# Estimates from a network trained on simulations for real and hypothetical materials (not first-principles results)

Calculations on Ti3Pt on amorphous HfO2 with ML-r2SCAN (remark: a learned potential made the glass; this method failed a lab check) yield an effective work function of 3.60 eV.
Calculations on a crystalline HfAlN2 gate electrode on a-ZrO2, with 7 O/nm² at the interface with ML-r2SCAN (remark: a learned potential made the glass; this method failed a lab check) yield an effective work function of 4.20 eV.
Calculations on crystalline AlRu on amorphous HfSiO4 with ML-r2SCAN (remark: a learned potential made the glass; this method failed a lab check) yield an effective work function of 4.43 eV.
Calculations on a NbNi gate electrode on a-ZrO2 with ML-r2SCAN (remark: a learned potential made the glass; this method failed a lab check) yield an effective work function of 4.00 eV.
Calculations on a Mo3Ni gate electrode on a-Al2O3 with ML-r2SCAN (remark: a learned potential made the glass; this method failed a lab check) yield an effective work function of 4.09 eV.
Calculations on a PtV gate electrode on a-Al2O3 with ML-r2SCAN (remark: a learned potential made the glass; this method failed a lab check) yield an effective work function of 4.53 eV.
With ML-r2SCAN, we obtain for an Ag3Ni gate electrode on a-SiO2 (remark: a learned potential made the glass; this method failed a lab check) an effective work function of 4.01 eV.
With ML-r2SCAN, we obtain for a ZrPt gate electrode on a-Al2O3 (remark: a learned potential made the glass; this method failed a lab check) an effective work function of 3.88 eV.